Surrogate-model predictions

Calculations on orthorhombic HfGeTe4(010) on an orthorhombic LaRhO3(100) substrate with surrogate r2SCAN+rVV10 yield an ideal work of separation (W_sep) of 0.72 J/m2.
With surrogate r2SCAN+rVV10, we obtain for tetragonal Mo2B(001) on a tetragonal VNi3(001) substrate an ideal work of separation (W_sep) of 6.39 J/m2.
With surrogate r2SCAN+rVV10, we obtain for ε-ZnO2H2(001) on a cubic TiCoSb(110) substrate an ideal work of separation (W_sep) of 1.47 J/m2.
Calculations on cubic NiAl(111) on a pyrochlore Lu2Sn2O7(110) substrate with surrogate r2SCAN+rVV10 (remark: this method failed a lab check: work of separation) yield an ideal work of separation (W_sep) of 2.12 J/m2.
With surrogate r2SCAN+rVV10, we obtain for Fd-3m MgCu2(111) on R-3m RbNdSe2(10-14) (remark: this method failed a lab check: work of separation) an ideal work of separation (W_sep) of 1.02 J/m2.
With surrogate r2SCAN+rVV10, we obtain for orthorhombic Ba3P4(110) on a cubic ZnGa2O4(100) substrate an ideal work of separation (W_sep) of 1.66 J/m2.
With surrogate r2SCAN+rVV10, we obtain for a La(111)/ZnO(10−10) stack (remark: this method failed a lab check: a work of adhesion's change between two substrates) a separation work of 2.13 J/m2.
Calculations on hexagonal Ru(0001) on a trigonal Ag2F(10-10) substrate with surrogate r2SCAN+rVV10 yield an ideal work of separation (W_sep) of 1.93 J/m2.
Calculations on hexagonal TlInS2(10-12) on a cubic ZnS(110) substrate with surrogate r2SCAN+rVV10 yield an ideal work of separation (W_sep) of 0.61 J/m2.
With surrogate r2SCAN+rVV10, we obtain for CsCl-type TbMg(100) on a hexagonal Dy(10-10) substrate an ideal work of separation (W_sep) of 2.12 J/m2.
Calculations on L21 Co2MnGe(111) on a rhombohedral LiPb(11-20) substrate with surrogate r2SCAN+rVV10 yield an ideal work of separation (W_sep) of 2.41 J/m2.
Calculations on cubic ZrOS(100) on a t-HfO2(001) substrate with surrogate r2SCAN+rVV10 yield an ideal work of separation (W_sep) of 2.04 J/m2.
Calculations on FeB-type ZrGe(001) on a tetragonal Dy2O2Te(102) substrate with surrogate r2SCAN+rVV10 (remark: this method failed a lab check: work of separation) yield an ideal work of separation (W_sep) of 1.44 J/m2.
Calculations on hexagonal La(0001) on an emplectite BiCuS2(001) substrate with surrogate r2SCAN+rVV10 (remark: this method failed a lab check: work of separation) yield an ideal work of separation (W_sep) of 3.09 J/m2.
Calculations on β-Co(111) on a cubic CaF2(110) substrate with surrogate r2SCAN+rVV10 (remark: this method failed a lab check: work of separation) yield an ideal work of separation (W_sep) of 0.59 J/m2.
Calculations on Fm-3m Au(111) on Fm-3m Xe(100) with surrogate r2SCAN+rVV10 (remark: this method failed a lab check: work of separation) yield an ideal work of separation (W_sep) of 0.27 J/m2.
Calculations on monoclinic MoO2(100) on a hexagonal InGaO3(0001) substrate with surrogate r2SCAN+rVV10 (remark: this method failed a lab check: work of separation) yield an ideal work of separation (W_sep) of 1.81 J/m2.
With surrogate r2SCAN+rVV10, we obtain for Pm-3m SrTiO3(100) on Fd-3m CoAl2O4(100) an ideal work of separation (W_sep) of 2.35 J/m2.
With surrogate r2SCAN+rVV10, we obtain for cubic TbHg(111) on a cubic KCl(110) substrate (remark: this method failed a lab check: work of separation) an ideal work of separation (W_sep) of 0.55 J/m2.
Calculations on hexagonal WN(0001) on a rhombohedral Ni3S2(10-11) substrate with surrogate r2SCAN+rVV10 yield an ideal work of separation (W_sep) of 3.47 J/m2.
With surrogate r2SCAN+rVV10, we obtain for chalcopyrite CuInTe2(103) on a cubic BP(110) substrate an ideal work of separation (W_sep) of 0.87 J/m2.
With surrogate r2SCAN+rVV10, we obtain for monoclinic BiS2(110) on a B1 MgO(100) substrate an ideal work of separation (W_sep) of 0.39 J/m2.
With surrogate r2SCAN+rVV10, we obtain for cubic CoSi(100) on an orthorhombic In4Te3(010) substrate (remark: this method failed a lab check: work of separation) an ideal work of separation (W_sep) of 0.86 J/m2.
Calculations on cubic CoAl(100) on a TiSi2(111) [Fddd] substrate with surrogate r2SCAN+rVV10 yield an ideal work of separation (W_sep) of 5.42 J/m2.
With surrogate r2SCAN+rVV10, we obtain for orthorhombic YCuS2(001) on a cubic BaF2(111) substrate an ideal work of separation (W_sep) of 0.35 J/m2.
Calculations on orthorhombic Ni2Si(101) on a tetragonal FePt(100) substrate with surrogate r2SCAN+rVV10 yield an ideal work of separation (W_sep) of 4.38 J/m2.
With surrogate r2SCAN+rVV10, we obtain for cotunnite-type BaH2(100) on a hexagonal SrCuAs(10-12) substrate an ideal work of separation (W_sep) of 1.02 J/m2.
Calculations on hexagonal YB2(10-11) on an A15 Nb3Au(100) substrate with surrogate r2SCAN+rVV10 yield an ideal work of separation (W_sep) of 3.36 J/m2.
With surrogate r2SCAN+rVV10, we obtain for tetragonal Hf3Ge2(110) on a hexagonal Ti3Se4(10-10) substrate an ideal work of separation (W_sep) of 2.64 J/m2.
Calculations on body-centered cubic Mo(100) on a cubic CuI(100) substrate with surrogate r2SCAN+rVV10 (remark: this method failed a lab check: work of separation) yield an ideal work of separation (W_sep) of 1.54 J/m2.
Calculations on cubic La(100) on a hexagonal Be(10-10) substrate with surrogate r2SCAN+rVV10 yield an ideal work of separation (W_sep) of 2.99 J/m2.
With surrogate r2SCAN+rVV10, we obtain for hexagonal WN(10-10) on a cubic ErSb(100) substrate an ideal work of separation (W_sep) of 1.19 J/m2.